ML-DFT-r2SCAN predicts that the W/InAs(110) metal-semiconductor junction has an interface energy of 1.85 J/m².
ML-PBEsol+SOC predicts that Zn$_5$Fe$_5$Si$_2$Ir$_2$ (space group P4mm) has a resistivity at 300 K of 43.9 μΩ cm.
ML-DFT-r2SCAN predicts that Zr$_3$LaC (space group Cmcm) has a resistivity at 300 K of 84 μΩ cm.
ML-r²SCAN+rVV10 with HSE06 band edges predicts that F-43m AlP(110) on Fm-3m Xe(111) has a valence offset (film less substrate) of 1.91 eV.
ML-r²SCAN+rVV10 gives ordered AgHgTe0.25S0.75 (space group C2/m, monoclinic) an estimated band gap of 0.77 eV.
ML-DD-RSH-CAM with spin-orbit coupling gives CuMnIrO$_6$ (space group P-1) an estimated band gap of 1.23 eV.
ML-r²SCAN+rVV10 gives amorphous Ta$_{19.9}$B$_{12.2}$O$_{67.9}$ (remark: a learned potential made the glass) a density of 5.87 g/cm³.
ML-r²SCAN with HSE06 band edges predicts that the ErPt$_3$/CdSe(0001) metal-semiconductor junction (remark: this method failed a lab check; 4f levels left out) has an electron barrier of -0.33 eV.